Machine-learning estimates, not calculations

| Crystal | Method | Remark | Work of separation [J/m²] |
|---|---|---|---|
| orthorhombic chromium monoboride (111)/hexagonal tungsten mononitride (10-10) stack | ML-estimated r2SCAN+rVV10 | - | 2.33 |
| hexagonal lanthanum(0001)/rhombohedral bismuth telluride (0001) stack | ML-estimated r2SCAN+rVV10 | this method failed a lab check: work of separation | 1.89 |
| orthorhombic Pd3S(110)/tetragonal Zr3GeO8(101) stack | ML-estimated r2SCAN+rVV10 | this method failed a lab check: work of separation | 1.31 |
| hexagonal zirconium(0001)/perovskite NdRhO3(100) stack | ML-estimated r2SCAN+rVV10 | this method failed a lab check: work of separation | 5.8 |
| cubic niobium-tin(110)/fcc copper(110) stack | ML-estimated r2SCAN+rVV10 | - | 3.75 |
| β-Ta2N(11-2-1)/L10 platinum manganese (101) stack | ML-estimated r2SCAN+rVV10 | - | 3.71 |
| cubic V3Ge(111)/orthorhombic Ca3GeO(011) stack | ML-estimated r2SCAN+rVV10 | this method failed a lab check: work of separation | 2.66 |
| ZrSi2-type hafnium digermanide (001)/trigonal ThCu2P2(10-11) stack | ML-estimated r2SCAN+rVV10 | this method failed a lab check: work of separation | 1.57 |
| Cmcm CaPtO3(110) on Fm-3m Cs2PtCl6(110) | ML-estimated r2SCAN+rVV10 | - | 0.78 |
| cubic beryllium selenide (111)A/rhombohedral GST124(0001) stack | ML-estimated r2SCAN+rVV10 | - | 0.3 |
| bismuth(0001) on top of gallium nitride (11−20) (wurtzite structure) | ML-estimated r2SCAN+rVV10 | this method failed its lab check | 0.57 |
| trigonal BaMg2Sb2(10-11)/anti-Ruddlesden–Popper Ca4Bi2O(001) stack | ML-estimated r2SCAN+rVV10 | - | 0.77 |